| Compound | Symmetry | Theory | Birefringence magnitude |
|---|---|---|---|
| Y₃NiAlO₇ | P6₃ | ML-HSE06, on the structure from r²SCAN+U, of the electrons alone, at long wavelengths | 0.027 |
| Ba₂GdCoO₅ | P2₁/c | ML-r²SCAN+U and HSE06 | 0.064 |
| V₂SI₆ | I4/m | ML-HSEsol, of the electrons alone, at long wavelengths | 0.474 |
| SrCoN3 | P-1 | ML-r²SCAN and HSE06 | 1.262 |
| CdZnSi₂Sb₄ | I4̄ | ML-r²SCANh, of the electrons alone, at long wavelengths | 0.019 |
| Ba2Ge7S16 | P-4b2 | ML-HSE06 | 0.026 |
| LuV₂AsO₈ | Fmm2 | ML-HSE06, of the electrons alone, at long wavelengths | 0.169 |
| MnTa₃(PO₄)₆ | P1 | ML-HSE06 | 0.045 |
| half-Heusler LiAlGe | - | ML-r2SCAN | 0.001 |
| LiHg2ReO6 | Fm-3m | ML-r²SCAN, of the electrons alone, at long wavelengths | 0.031 |
| Zn₅Al₂S₈ | I4̄m2 | ML-HSE06 | 0.004 |
| SrMg₂TeC | Pna2₁ | ML-r2SCAN | 0.112 |
| Ca₃PrNd₂Al₃O₁₂ | P4̄ | ML-r2SCAN | 0.018 |
| Ca₂Ti₃O₈ | P6₃mc | ML-r²SCANh, of the electrons alone, at long wavelengths | 0.371 |
| Cr₂CdGa₄As₄S₄ | P1 | ML-r2SCAN | 0.146 |
| Ga₂LuCrO₆ | R3 | ML-HSE06 | 0.032 |
| orthorhombic KClO₄ | - | ML-r2SCAN | 0.005 |
| AcYO3 | Cm | ML-HSE06 | 0.025 |
| Y₁₂Ge₅S₂₈ | P1 | ML-HSE06, of the electrons alone, at long wavelengths | 0.018 |
| BaMgNiH₄ | P2₁3 | ML-r2SCAN | 0.006 |
| Na₂MgHf(PO₄)₂(SeO₄) | Cc | ML-PBE0, of the electrons alone, at long wavelengths | 0.026 |
| Nd₂ZnCoAu₃S₈ | P1̄ | ML-HSE06 | 0.372 |
| CdMn₂SnO₆ | R3 | ML-HSE06 | 0.073 |
| GdP₂Se₆ | I4̄m2 | ML-HSE06 | 0.162 |